{"compound": "Zr2SnW2O12", "space_group": "Fmmm", "method": "ML-r²SCAN+rVV10", "shear modulus [GPa]": 48.0}
{"compound": "Ta3WS8", "space_group": "Imm2", "method": "ML-r²SCAN+rVV10", "estimated band gap [eV]": 0.00}
{"compound": "Nb5As4", "space_group": "I4/m", "method": "ML-r²SCAN", "formation energy [eV/atom]": -0.68}
{"compound": "InP", "space_group": "Pnnm", "system": "Si atom occupying a P lattice site (SiP)", "method": "ML-r²SCAN with HSE06 band edges", "remark": "further charges may be stable", "transition level above valence band (0/-1) [eV]": 0.21}
{"compound": "Ga2Ge2O7", "space_group": "C2/m", "system": "T = 300 K", "method": "ML-r²SCAN", "isotopically pure lattice thermal conductivity [W/(m K)]": 4.9}
{"compound": "ThNbN3", "space_group": "Cmcm", "method": "ML-r²SCAN", "hole mass [m_e]": 0.85}
{"compound": "RbNa3Ga4Se6", "space_group": "P-1", "method": "ML-HSE", "estimated band gap [eV]": 2.40}
{"compound": "ordered InAsSe0.75S2.25", "space_group": "Pnma", "method": "ML-optB88-vdW", "formation energy [eV/atom]": -0.38}
{"compound": "KRb3Cd2Pb2", "space_group": "Pm", "method": "ML-r²SCAN", "mean electron effective mass [m_e]": 0.56}
{"compound": "Cmcm Hf3AlN(021) deposited on I41/amd TaBO4(100)", "method": "ML-r²SCAN+rVV10 with HSE06 band edges", "remark": "this method failed a lab check", "electron barrier [eV]": 0.89}
{"compound": "Al2SiS (101) surface", "space_group": "I-42d", "system": "from the bulk band edges", "method": "ML-HSE", "ionization energy [eV]": 5.41}
{"compound": "RhPt", "space_group": "P21/m", "system": "(100) surface", "method": "ML-r²SCAN", "work function [eV]": 5.33}